Within ML-r2SCAN with HSE06's shift, amorphous Te0.65Hf0.35O2 (remark: a learned potential made the glass; this method failed a lab check) is found to have an estimated Tauc gap of 3.8 eV. the rutile-type ZnF2 (110)–Ga (010) interface was studied in ML-r2SCAN+rVV10 with HSE06 band edges, where its Schottky barrier height for electrons equals 1.3 eV. monoclinic Hf5Rh4 [P21/m] was studied in ML-r2SCAN, where its estimated bandgap equals 0.0 eV. A (001)-oriented surface of tetragonal As2Au2Hg2InPd9 [P4mm] was studied in ML-RPBE, where its *OH adsorption energy ΔE from RPBE equals 1.0 eV. Within an ML model of the study of adsorption in HSE06 (starting from r2SCAN's structures), the (0001) surface of AlV2Mo2Au [P3212] is found to have a ΔE_ads(CO) at the HSE06 level of -1.6 eV. Within ML-HSE06, Sb on Ge's site in Cu2CdGeSe2S2 [C2] (remark: further charges may be stable) is found to have a (+1/0) thermodynamic transition level above the valence band edge of 0.9 eV. A (010)-oriented surface of orthorhombic FKMnSe [Pnma] was studied in ML-r2SCAN, where its surface energy γ equals 0.3 J m-2. BaNdAl3O7 [I4mm] was studied in ML-r2SCAN, where its electronic dielectric constant equals 3.4. Within ML-r2SCAN and r2SCAN+rVV10, monoclinic Cu2SSe2Te [Cc] is found to have a total (electronic + ionic) dielectric constant of 18. Within ML-r2SCAN, V2W3O14 [R-3m] is found to have a high-frequency dielectric constant ε_∞ (r2SCAN) of 6.0. Within ML-r2SCAN+rVV10, monoclinic P4Sb5Si28 [P2/m] is found to have an estimated bandgap of 0.2 eV. tetragonal AlCuNb [P4/mmm] was studied in ML-r2SCAN, where its free-carrier plasma frequency equals 4.8 eV. Within ML-r2SCAN+rVV10, Ta2Pd3Se5 in bilayer form (remark: this method failed a lab check) is found to have a work of adhesion (W_ad) of 0.36 J m-2. amorphous Al0.5Bi0.3Si0.2O1.6 was studied in ML-r2SCAN with HSE06's shift (remark: a learned potential made the glass; this method failed a lab check), where its estimated Tauc gap equals 4.2 eV. Within ML-r2SCAN, hexagonal ClSe2Ta [P63/mmc] is found to have a shear modulus of 15 GPa. Within ML-r2SCAN+rVV10, the hexagonal InN (10-10)/cubic NaCl (100) interface (remark: this method failed a lab check) is found to have an ideal work of separation (W_sep) of 0.5 J m-2.